Estimated by a model fitted to DFT

[surrogate r2SCAN] HfO2 (P21/c), lutetium hopping via vacancies, monoclinic, on Hf's site, paired with a vacancy of Hf, charge -5: migration barrier = 2.85 eV
[ML-estimated HSE06] 4H-SiC, 1NN complex of the Sn-on-C substitution with one Cu atom in an interstitial position: charge-conserving binding energy for Sn_C(0) + Cu_i(-1) → Sn_C–Cu_i(-1) = 0.37 eV